Predictions of a model fitted to DFT for real and hypothetical materials

Within ML-r2SCAN meta-GGA, tetragonal LiSr2Nb3O10 (P4/mmm, tetragonal) is found to have an average electron effective mass of 0.45 m0.